Output of a DFT surrogate for materials that may not exist:

Crystal & Space group & Method & Static dielectric constant κ \\
\hline
cesium calcium chloride (CsCaCl$_3$) & Pm$\bar{3}$m, cubic & ML-r2SCAN and r2SCAN+rVV10 & 8 \\
Ni$_2$V$_4$O$_9$ & Cc, monoclinic & ML-r2SCAN+U and HSE06 & 19 \\
BaW$_2$O$_6$ & C2/m, monoclinic & ML-r2SCAN+U and HSE06 & 14 \\
NdBeB$_2$ON$_3$ & P31c, trigonal & ML-r²SCAN & 15 \\
FeScW$_2$O$_8$ & Pmc2$_1$, orthorhombic & ML-r2SCAN+U and HSE06 & 27 \\
GeTcO$_4$ & Cmmm, orthorhombic & ML-r²SCAN & 16 \\
K2NaCoO4 & P21/m & ML-r2SCAN+U, with HSE06's ε∞ & 8 \\
Dy$_4$Mg$_2$MnNiO$_{10}$ & P4/mbm, tetragonal & ML-r²SCAN & 20 \\
K$_2$VSbS$_5$ & Cmc2$_1$, orthorhombic & ML-r2SCAN+rVV10 & 18 \\
AlH$_2$P$_3$O$_{10}$ & P2$_1$/c, monoclinic & ML-HSE & 5.1 \\
Ba2MgWO6 & C2/m & ML-r²SCAN & 21 \\
Zn2Te3PO4F13 & P-1 & ML-r2SCANh & 7 \\
CoCrTeO$_6$ & P2$_1$2$_1$2, orthorhombic & ML-r2SCAN+U and HSE06 & 12 \\
Bi$_2$TiO$_5$ & Cmc2$_1$, orthorhombic & ML-HSE & 33 \\
ZnAlPS & Pmn21 & ML-HSE06+D3 & 9 \\
potassium thiogallate (KGaS$_2$) & C2/c, monoclinic & ML-r2SCAN and r2SCAN+rVV10 & 8 \\
indium(III) bromide (InBr$_3$) & C2/m, monoclinic & ML-r2SCAN+U+rVV10 and HSE06 & 6.5 \\
CuBiMoO$_5$ & Cc, monoclinic & ML-r2SCAN and HSE06 & 35 \\
VI$_2$·2H$_2$O & P$\bar{1}$, triclinic & ML-r2SCAN+U, with HSE06's ε∞ & 6.1 \\
Li3Ta7BiPO23 & P21 & ML-r2SCANh & 41 \\
ZnNi3O7 & R-3 & ML-r2SCAN+U and HSE06 & 12 \\
RbNiBr3 & P63/mmc & ML-r2SCAN+U and HSE06 & 8 \\
ScAlCO & P6$_3$mc, hexagonal & ML-r²SCAN & 18 \\
La$_2$TiO$_5$ & Pnma, orthorhombic & ML-r2SCANh & 24 \\